Estimated by a model fitted to DFT

BAs (boron arsenide) (#216), interstitial Mn (Mn_i) diffusion, zinc-blende, q=+1; ML-estimated r2SCAN; migration barrier: 1.82 eV
Ge (germanium) (#227), interstitial Sb (Sb_i) diffusion, diamond-cubic, q=+1; surrogate HSE06; migration barrier: 1.05 eV
low quartz (silicon dioxide), N-Mg pair (N_i–Mg_Si); ML-estimated HSE06; binding energy (positive if they attract) (Mg_Si(-2) + N_i(0) → Mg_Si–N_i(-2)): 0.44 eV
hexagonal La2O3 (P-3m1), Al on La's site next to C on O's site; estimated HSE06; binding energy (positive if they attract) (Al_La(0) + C_O(+4) → Al_La–C_O(+4)): 1.84 eV
zincblende gallium(III) arsenide, N-Si pair (N_i–Si_As); ML-HSE06; binding energy (positive if they attract) (Fermi level at mid-gap): 0.66 eV
In2O3 (indium(III) oxide) (#206), interstitial He (He_i) diffusion, bixbyite, q=+2; ML-predicted HSE06; migration barrier: 1.38 eV
theta-aluminum oxide, Nb-Li pair (NbAl–LiAl); estimated HSE06; binding energy (positive if they attract) (between neutral defects): 7.14 eV
wurtzite gallium(III) nitride, Sn-Lu pair (SnGa–LuGa); estimated HSE06; binding energy (positive if they attract) (between neutral defects): -0.03 eV
cubic scandia (#206), Te-N pair (TeO–NO); estimated HSE06 (remark: shallow levels aren't counted); transition level above valence band (+5/+3): 0.97 eV
zincblende SiGe (#216), K-vacancy pair (K_i–V_Ge), chemically ordered alloy; estimated HSE06; binding energy (positive if they attract) (v_Ge(0) + K_i(+1) → v_Ge–K_i(+1)): 0.75 eV
MgO (Fm-3m), Al on Mg's site next to interstitial K; ML-estimated HSE06 (remark: shallow levels aren't counted); transition level above valence band (+2/0): 6.35 eV
monoclinic zirconium dioxide (#14), Si-P pair (SiZr–PZr); ML-estimated HSE06 (remark: shallow levels aren't counted); transition level above valence band (+3/+2): 0.21 eV